formula  space group  theory  remark  result
monoclinic LiY2SbO6  P21/c, no. 14  ML-DFT (r2SCAN)  -  bulk modulus K 121 GPa
Pm-3n V3Sn(100) on P4/nmm Ba2OTe(001)  -  ML-r2SCAN+rVV10  this method failed a lab check  separation work 0.9 J m⁻²